{"formula": "CaRh2O4", "sg": "Pmmn, No. 59", "xc": "ML-DFT (r2SCAN)", "C12 [GPa]": 89}